Estimated by a model fitted to DFT

PtCoO2(0001)/SrHg(111) by ML-estimated r²SCAN+rVV10 -> interface separation energy 3.6 J m-2
Mo3B2(100)/zinc aluminum telluride (100) by ML-estimated r²SCAN+rVV10 (remark: this method failed a lab check: work of separation) -> interface separation energy 1.9 J m-2
Pd3Sn(100)/silver chloride (100) by ML-estimated r²SCAN+rVV10 (remark: this method failed a lab check: work of separation) -> interface separation energy 1.5 J m-2
YLF(101) with a titanium(0001) overlayer by ML-estimated r²SCAN+rVV10 (remark: this method failed a lab check: a work of adhesion's change between two substrates) -> work of interfacial separation per unit area 1 J m-2
P4/mmm NbIr(101) on P-3m1 Ge2Sb2Te5(0001) by ML-estimated r²SCAN+rVV10 (remark: this method failed a lab check: work of separation) -> interface separation energy 1.6 J m-2
chromium monoboride (010)/trinickel diselenide (10-11) by ML-estimated r²SCAN+rVV10 -> interface separation energy 3 J m-2
lead iodide (0001)/aluminum arsenide (110) by ML-estimated r²SCAN+rVV10 -> interface separation energy 0.2 J m-2
V3Sn(111)/LaPb3(100) by ML-estimated r²SCAN+rVV10 -> interface separation energy 2.2 J m-2
Ba3In2O6(001)/Cu2ZnSiTe4(001) by ML-estimated r²SCAN+rVV10 -> interface separation energy 0.8 J m-2
P6/mmm LaCu2(0001) on P63/mmc Tm(10-11) by ML-estimated r²SCAN+rVV10 -> interface separation energy 3 J m-2
Ir4Si5(100)/iridium(111) by ML-estimated r²SCAN+rVV10 -> interface separation energy 3.7 J m-2
strontium nitride bromide (0001)/silver copper sulfide (001) by ML-estimated r²SCAN+rVV10 -> interface separation energy 1 J m-2